Surrogate-model predictions

With ML-estimated r2SCAN+rVV10, we obtain for a film of nickel(001) on lithium phosphate (110) (remark: this method failed a lab check: a work of adhesion's change between two substrates) a work of separation of 0.72 J/m².

Calculations on the I4/mcm cobalt distannide (110)/P4/mmm CoPt(001) interface with ML-estimated r2SCAN+rVV10 yield a work of separation of 3.18 J/m².